BiIn2O6Y (space group C2/m, monoclinic) | ML-r²SCAN shifted to the HSE06 gap | photovoltaic efficiency limit of a 0.5 μm film from direct optical transitions: 0.3 %
H15IrO3Si9 (space group P2_1, monoclinic) | ML-r²SCAN+rVV10 shifted to the HSE06 gap | photovoltaic efficiency limit of a 0.5 μm film from direct optical transitions: 0.6 %
Ca2CuF6 (space group P42/mnm) | ML-r²SCAN shifted to the HSE06 gap | photovoltaic efficiency limit of a 0.5 μm film from direct optical transitions: 0.1 %
LiPtIO6 (space group P-31c) | ML-r²SCAN shifted to the HSE06 gap | photovoltaic efficiency limit of a 0.5 μm film from direct optical transitions: 0.0 %
CeK2Te3 (space group P4/nnc, tetragonal) | ML-r²SCAN shifted to the HSE06 gap + spin-orbit coupling | photovoltaic efficiency limit of a 0.5 μm film from direct optical transitions: 25.3 %
As2Cs2Rb2Zn (space group R-3m, rhombohedral) | ML-r²SCAN shifted to the HSE06 gap + spin-orbit coupling | photovoltaic efficiency limit of a 0.5 μm film from direct optical transitions: 13.7 %
Cs2F2I2Pd (space group Pmm2, orthorhombic) | ML-r²SCAN+rVV10 shifted to the HSE06 gap | photovoltaic efficiency limit of a 0.5 μm film from direct optical transitions: 3.8 %
LiO7P2Sc (space group P2_1/c, monoclinic) | ML-r²SCAN shifted to the HSE06 gap | photovoltaic efficiency limit of a 0.5 μm film from direct optical transitions: 0.0 %
Cu2GaInS2Se2 (space group C2, monoclinic) | ML-r²SCAN shifted to the HSE06 gap | photovoltaic efficiency limit of a 0.5 μm film from direct optical transitions: 31.7 %
S9H13N5O3 (space group P-1) | ML-r²SCAN+rVV10 shifted to the HSE06 gap | photovoltaic efficiency limit of a 0.5 μm film from direct optical transitions: 0.4 %
Ag2HfO8V2 (space group P-3, trigonal) | ML-r²SCAN shifted to the HSE06 gap | photovoltaic efficiency limit of a 0.5 μm film from direct optical transitions: 0.0 %
AgF9MgNbTl (space group C2/m, monoclinic) | ML-r²SCAN shifted to the HSE06 gap | photovoltaic efficiency limit of a 0.5 μm film from direct optical transitions: 0.0 %
F3H4NPd (space group P-4m2, tetragonal) | ML-r²SCAN shifted to the HSE06 gap | photovoltaic efficiency limit of a 0.5 μm film from direct optical transitions: 5.5 %
In13O33 (space group P1) | ML-r²SCAN+U shifted to the HSE06 gap | photovoltaic efficiency limit of a 0.5 μm film from direct optical transitions: 10.9 %
Fe11Ti(PO4)8 (space group P1) | ML-r²SCAN+U shifted to the HSE06 gap | photovoltaic efficiency limit of a 0.5 μm film from direct optical transitions: 3.0 %
CsF3Na (space group C2/m, monoclinic) | ML-r²SCAN shifted to the HSE06 gap | photovoltaic efficiency limit of a 0.5 μm film from direct optical transitions: 1.8 %